Hf3Mn4V in P4/mmm by ML-DFT (r2SCAN) -> plasma frequency 4.24 eV
I4/mcm Zr2Ni(101) on Fd-3m Ge(100) by ML-r2SCAN+rVV10 (remark: this method failed a lab check) -> separation work 3.22 J m⁻²
AlBrSe in P3m1 by ML-r2SCAN+rVV10 -> formation energy -1.11 eV atom⁻¹
CuVF6 in I4/mmm by ML-DFT (r2SCAN) -> hole mass 4.5 mₑ
Gd3I3KNO2 in Fmmm by ML-r2SCAN+rVV10 -> formation energy -2.41 eV atom⁻¹
O24Sb10Sc3Y3 in I-43m by ML-DFT (r2SCAN) -> predicted E_g 3.30 eV
B2F16PbSn2 in P-1 by ML-hybrid DFT (HSE06) -> predicted E_g 6.91 eV
GaNi4Y in Cmmm by ML-DFT (r2SCAN) -> bulk modulus 155 GPa
TaSi2/GaP(110) stack by ML-DFT (r2SCAN) -> interfacial energy 1.52 J m⁻²
bilayer Mg2Al2Se5 by ML-r2SCAN+rVV10 (remark: this method failed a lab check) -> interfacial work of separation 0.239 J m⁻²
AuFe2Hg in P21/m by ML-DFT (r2SCAN) -> bulk modulus 113 GPa
a-SiO2/(U,W)O_x/a-HfO2 (U:W = 75:25 in the interlayer) by ML-DFT (r2SCAN) (remark: a learned potential made the glass; this method failed a lab check; the HfO2 is largely crystalline) -> V_th shift -0.257 V
amorphous Ag57P37Zr6 oxide by ML-r2SCAN+rVV10 (remark: a learned potential made the glass) -> formation energy per atom (E_form) -1.82 eV atom⁻¹
AlCa2LiMg12Ni4O20 in P-1 by ML-r2SCAN+U+rVV10 -> mean hole effective mass m_h* 3.7 mₑ
HfB2 on Ge(001) by ML-DFT (r2SCAN) -> interfacial energy 2.09 J m⁻²
MgSe in P-6m2, Sb(Mg) defect by ML-hybrid DFT (HSE06) (remark: further charges may be stable) -> E(+1/0) - E_VBM 2.19 eV
Ge2Si4Sm3 in C2/m by ML-DFT (r2SCAN) -> bulk modulus 85 GPa
C18H10O4 in P-1 by ML-r2SCAN+rVV10 -> hole mass 4.9 mₑ
BInRuTiZn in F-43m, (100) surface by ML-RPBE -> RPBE adsorption energy of H -0.29 eV
In(101)–ML ZrS2 interface by ML-r2SCAN+rVV10 with HSE06 band edges (remark: this method failed a lab check) -> electron injection barrier 0.28 eV
a-Ta0.49Ga0.3Zn0.21O1.885 by ML-r2SCAN+rVV10 (remark: a learned potential made the glass) -> formation energy per atom (E_form) -2.54 eV atom⁻¹
HfPd3/4H-SiC(0001) stack by ML-DFT (r2SCAN) -> interfacial energy 1.66 J m⁻²
TiOC2 in Pmc21 by ML-DFT (r2SCAN) -> predicted E_g 0.00 eV
Mo(110) on CaTiO3(100) (orthorhombic perovskite structure) by ML-r2SCAN+rVV10 (remark: this method failed a lab check) -> ideal work of separation (W_sep) 1.95 J m⁻²
I4/m Nb5Te4(100) on a R-3m MgAl2Se4(0001) substrate by ML-r2SCAN+rVV10 (remark: this method failed a lab check) -> separation work 0.13 J m⁻²
Au6Hg2Sb in C2/m by ML-DFT (r2SCAN) -> predicted E_g 0.00 eV
amorphous Ta42Sb42Sc16 oxynitride with 20% N by ML-DFT (r2SCAN) (remark: a learned potential made the glass) -> formation energy per atom (ΔE_f) -2.17 eV atom⁻¹
Al0.875Ga0.125Sb/In0.375Al0.625As0.875Sb0.125 on InP(001) by ML-HSE06 with spin–orbit coupling (remark: this method failed a lab check) -> ΔE_c (In0.375Al0.625As0.875Sb0.125 relative to Al0.875Ga0.125Sb) -0.25 eV
a-Zr0.56Ta0.39La0.05O2.17 by ML-r2SCAN+rVV10 (remark: a learned potential made the glass) -> mass density ρ_m 6.62 g/cm3
interface of InAsP (P fraction 0.3125) with SiGe (Ge fraction 0.53125), (001) orientation, at the in-plane lattice constant of GaAs by ML-HSE06 with spin–orbit coupling (remark: this method failed a lab check) -> ΔE_v (InAs0.6875P0.3125 relative to Si0.46875Ge0.53125) -0.03 eV
Cu3TaSe4 in I-4c2, (001) surface by ML-DFT (r2SCAN) -> ionization potential (IP) 5.02 eV
As2Ba5O5Te3Zn6 in P21 by ML-DFT (r2SCAN) -> ε_∞ 6.26